Estimates, from a fitted model

For each compound: ML-estimated total thermal conductivity [W/(m K)]; ML-estimated shear modulus [GPa]; ML-estimated energy of formation [eV/atom]; ML-estimated atomic volume [Å³ per atom]
Ca₀.₉₉Ba₀.₀₁NiSi₂O₆ 4.94, 74, -2.90, 10.9
Sr5Bi3 1.09, 20, -0.98, 38
Fe0.37B0.63N 23.9, 110, -0.69, 8.5
HO₀.₀₇₈₄N₀.₉₀₁₆ 2.45, 5.9, 0.04, 8.8
GdHoZrO5 2.10, 75, -3.82, 13.8
Sr₂.₈₈Fe₀.₀₉Mn₀.₀₂₈₈Y₀.₀₀₁₂Al₂Si₃O₁₂ 4.53, 80, -3.40, 11.5
RbAsH₂O₃ 1.10, 10, -1.42, 15.0
NdHCl₁₀Au₂ 0.75, 5.8, -1.00, 26